A fitted model's guesses for possibly hypothetical materials (not simulated directly)

At the ML-r2SCAN+U level, Ni2CoRh3S6O24 (space group #146) shows a second-order elastic constant C44 of 52.0 GPa.
According to ML-HSE06, Sn2Ba2N (space group #15) has a predicted E_g^SOC of 0.00 eV.
According to ML-r²SCAN, Al3Ga2Y (space group #12) has an imaginary part of the relative permittivity at 633 nm of 34.4.
According to ML-r2SCAN+rVV10, In(101) on MoSi2(101) (molybdenum disilicide structure) has an interlayer distance at the interface of 2.15 Å.
According to ML-r2SCAN+rVV10 with HSE06 band edges, orthorhombic BaZnF4(010) covered by hexagonal Ni3N(0001) (remark: this method failed a lab check) has a Schottky barrier height for holes of 5.40 eV.
At the ML-r²SCAN level, Ti4CBi2 (space group #65) shows an ε_2 at 2 eV excluding the intraband (Drude) term of 18.1.
At the ML-r2SCAN+rVV10 level, vanadium monoboride (space group #12) shows a second-order elastic constant C11 of 586 GPa.
At the ML-r2SCAN+rVV10 level, Zn2Au2Ca3Sb4 (space group #164) shows a formation energy per atom including spin-orbit coupling of -0.75 eV atom⁻¹.
At the ML-r2SCAN+rVV10 level, C12H14N2P6 (space group #83) shows a S-wave velocity V_S of 2.09 km s⁻¹.
At the ML-r2SCAN, of the electrons alone, at long wavelengths level, sodium trifluoroberyllate (space group #155) shows a refractive index n of 1.360.
According to ML-HSE06, SrPt2W2Se2S6 (space group P21/m) has a high-frequency polarizability α_∞ of 49.2 Å³ per formula unit.
At the ML-r²SCAN level, LaCu2Zn4 (space group P42/mnm) shows a max. plasma freq. of 4.82 eV.
At the ML-r²SCAN level, SnHfF8 (space group #65) (at 300 K) shows a lattice thermal conductivity of 3.44 W/mK.
According to ML-r2SCAN+U and HSE06, CoTi2LiO4 (space group #12) has a maximum polar LO phonon wavenumber of 695 cm-1.
At the ML-r²SCAN level, Ni4AuAl5 (space group Cmc21) shows an ε_2 at 1.5 eV excluding the intraband (Drude) term of 11.3.
According to ML-r2SCAN+U, BiFeMg2O5 (space group #46) has a band gap pressure coefficient of -10 meV/GPa.
At the ML-HSE06 level, the (001) surface of SrZn4Se5 (space group I-4m2) (from the bulk band edges) shows an electron affinity (EA) of 2.80 eV.
At the ML-r2SCAN with spin–orbit coupling level, TaLi5Te5 (space group #15) shows a valence-band spin-splitting coefficient α of 0.0000 eV Å.
At the ML-r²SCAN level, SnAl3Rh2Ca2 (space group #8) shows a max. plasma freq. of 5.15 eV.
According to ML-r²SCAN, SnSrBr4 (space group #140) has a sub-bandgap reflectance of 0.125.
At the ML-r²SCAN level, Al4PdRu3 (space group #47) shows a R_min at the reflectivity dip of 38.6 %.
According to ML-r²SCAN, InGd3Te6 (space group #36) has an energy separation to the next valence band of the same spin of 0.074 eV.
At the ML-r²SCAN level, PdFe2MgS3O3 (space group #1) shows a polaron-renormalized electron effective mass of 1.92 m_e.
At the ML-r²SCAN level, TiLi2GeO5 (space group #129) shows a CB1–CB2 separation of 0.04 eV.